Estimates for ideal, clean interfaces

Compound; Theory; Remark; Work of separation W_sep [J/m2]
nickel(111)/nickel monosilicide (011) (MnP type) interface; ML-predicted r2SCAN+rVV10; this method has passed no lab check, and failed one on pairs that react; 3.9
fcc cobalt(111) on top of hexagonal KSnAs(10-10); ML-predicted r2SCAN+rVV10; this method failed a lab check: work of separation; 1.36
Ga(010) on CeO2(110) (fluorite structure); ML-predicted r2SCAN+rVV10; this method failed a lab check: a work of adhesion's change between two substrates; 1.5
hexagonal thulium(0001) on top of MAX-phase V2GaC(0001); ML-predicted r2SCAN+rVV10; -; 3.68
hexagonal thulium(0001) on top of monoclinic hafnium trisulfide (001); ML-predicted r2SCAN+rVV10; this method failed a lab check: work of separation; 2.84
tetragonal gold(I) iodide (001) on top of cubic lead selenide (110); ML-predicted r2SCAN+rVV10; -; 0.32
tetragonal tin(110) on top of orthorhombic LaRh(111); ML-predicted r2SCAN+rVV10; -; 2.09
δ-Ni2Si(101) on top of hexagonal SrCuAs(11-20); ML-predicted r2SCAN+rVV10; this method failed a lab check: work of separation; 2.01
trigonal Co2AlSi2(0001) on top of cubic germanium(111); ML-predicted r2SCAN+rVV10; this method failed a lab check: work of separation; 2.23
cubic iridium triphosphide (110) on top of perovskite potassium magnesium hydride (110); ML-predicted r2SCAN+rVV10; -; 1.89
P63mc InN(0001)B on R-3m KDyS2(0001); ML-predicted r2SCAN+rVV10; -; 0.6
Pm-3m HoMg(100) on Fm-3m NaF(100); ML-predicted r2SCAN+rVV10; this method failed a lab check: work of separation; 0.56
hexagonal tantalum diboride (0001) on top of hexagonal gallium nitride (11-20); ML-predicted r2SCAN+rVV10; this method failed a lab check: work of separation; 3.25
α-V2C(110) on top of trigonal dititanium oxide (01-11); ML-predicted r2SCAN+rVV10; -; 3.62
Cmcm CaSO4(100) on F-43m TbNiSb(110); ML-predicted r2SCAN+rVV10; -; 1
rhombohedral Ba2PCl(0001) on top of cubic silicon(111); ML-predicted r2SCAN+rVV10; -; 0.98
titanium disilicide (001) [Fddd] on top of rhombohedral rhodium trifluoride (0001); ML-predicted r2SCAN+rVV10; this method failed a lab check: work of separation; 4.41
cubic sodium chloride (100) on top of tetragonal MgAs4(101); ML-predicted r2SCAN+rVV10; -; 0.38
orthorhombic Ru5Si3(100) on top of fcc gold(111); ML-predicted r2SCAN+rVV10; -; 2.96
fcc copper(100) on top of tetragonal cobalt distannide (101); ML-predicted r2SCAN+rVV10; -; 2.37
P4/mmm CoPt(101) on I4/mmm MoSi2(101); ML-predicted r2SCAN+rVV10; -; 3.82
Ru(0001) on Ti-ended Ti3AlC2(0001) (312 MAX structure); ML-predicted r2SCAN+rVV10; this method has passed no lab check, and failed one on pairs that react; 5.51
tetragonal lead chlorofluoride (001) on top of delafossite cuprous chromite (1-102); ML-predicted r2SCAN+rVV10; -; 0.6
MAX-phase V2GaC(0001) on top of bcc sodium(100); ML-predicted r2SCAN+rVV10; -; 1.45